Surrogate-model predictions

zinc-blende InP (F-43m), first-neighbour pair formed by Ti on the In sublattice and the Ga-on-P substitution | ML-estimated HSE06 | complex binding energy for total charge +1 0.51 eV
hexagonal GaN, complex of S replacing a N atom and the Ga vacancy | ML-HSE06 | binding energy with the Fermi level at the conduction band's bottom 2.9 eV
bixbyite In2O3 (Ia-3), S_O-Ni_i complex | ML-HSE06 | pair binding energy at total charge +4 -0.97 eV
HfZrO4 (Pc), C at an O site next to Na at a Hf site, an ordered alloy | ML-estimated HSE06 | binding energy in the neutral charge state 7.49 eV
zinc-blende GaAs, one F atom in place of a host As atom as a nearest neighbour of Zr substituting for Ga | estimated HSE06 | energy released by the reaction F_As(0) + Zr_Ga(+1) → F_As–Zr_Ga(+1) 0.82 eV
θ-Al2O3, B substituting for Al paired with Si at an Al site | ML-estimated HSE06 | binding energy of the pair in charge state +2 -0.41 eV
zinc-blende ZnSe, nearest-neighbour pair of B on the Zn sublattice and Li at a site normally held by Zn | surrogate HSE06 | binding energy (positive if they attract) (B_Zn(+1) + Li_Zn(-1) → B_Zn–Li_Zn(0)) 0.52 eV
bixbyite Sc2O3, C on O's site next to C on Sc's site | ML-HSE06 | binding energy associated with C_O(-2) + C_Sc(+1) → C_O–C_Sc(-1) 3.83 eV
monoclinic ZrO2, Y on Zr's site next to interstitial Na | surrogate HSE06 | binding energy with pair and constituents neutral 4.93 eV
diamond (C), Be_C-F_i complex | ML-HSE06 | binding energy for all-neutral constituents 3.58 eV
rhombohedral LaAlO3 (R-3c), nearest-neighbor pair of a nickel atom at an interstitial site and substitutional magnesium on the aluminum sublattice | ML-predicted HSE06 | binding energy associated with Mg_Al(-1) + Ni_i(+1) → Mg_Al–Ni_i(0) 0.43 eV
diamond cubic Si, nearest-neighbour configuration of Si at an interstitial site and an interstitial Fe atom | ML-predicted HSE06 | defect-pair binding energy for Fe_i(+1) + Si_i(0) → Fe_i–Si_i(+1) 1.25 eV
zinc-blende CdTe (F-43m), C at a site normally held by Te next to the S_Te substitutional defect | ML-predicted HSE06 | neutral binding energy 0.15 eV
monoclinic HfO2 (P21/c), complex of Lu replacing a Hf atom and an extra, interstitial Cr atom | surrogate HSE06 | binding energy (positive if they attract) (Lu_Hf(-1) + Cr_i(-2) → Lu_Hf–Cr_i(-3)) -0.22 eV
bulk 2H-MoS2, Zr atom occupying a Mo site beside substitutional P on the Mo sublattice | ML-predicted HSE06 | E_B (neutral) 0.54 eV
rock-salt MgO, Y occupying one Mg site with an interstitial Cu atom as its nearest neighbour | surrogate HSE06 | binding energy evaluated at the conduction band's bottom 1.01 eV
zircon-type HfSiO4, complex of Mg at a Hf site and Nb in place of one Si atom | ML-estimated HSE06 | binding energy (positive if they attract) (Fermi level at the conduction band's bottom) -0.49 eV
wurtzite AlN (P63mc), N monovacancy immediately neighbouring Te substituting for N | ML-estimated HSE06 | binding energy associated with Te_N(+1) + v_N(+1) → Te_N–v_N(+2) 0.35 eV
c-BN, Si_B substitutional defect adjacent to the Nb-on-B substitution | ML-HSE06 | energy lowering upon pairing, Nb_B(+1) + Si_B(+1) → Nb_B–Si_B(+2) -0.48 eV
4H-SiC (P63mc), interstitial H atom in the first coordination shell of K at an interstitial site | estimated HSE06 | complex binding energy, H_i(-1) + K_i(+1) → H_i–K_i(0) 0.89 eV
β-Ga2O3, Li_Ga-Na_i complex | ML-estimated HSE06 | binding energy (positive if they attract) (Li_Ga(-2) + Na_i(+1) → Li_Ga–Na_i(-1)) 1.63 eV
cubic AlAs, interstitial Co next to interstitial Li | surrogate HSE06 | binding energy with the Fermi level at mid-gap -0.26 eV
cubic Y2O3 (Ia-3), substitutional Mn on the Y sublattice next to a H atom at an interstitial site | estimated HSE06 | binding energy of the complex formed via Mn_Y(-1) + H_i(-1) → Mn_Y–H_i(-2) -0.16 eV
tetragonal rutile SnO2, C interstitial next to Re on the Sn sublattice | ML-predicted HSE06 | binding energy associated with Re_Sn(+3) + C_i(+2) → Re_Sn–C_i(+5) -1.69 eV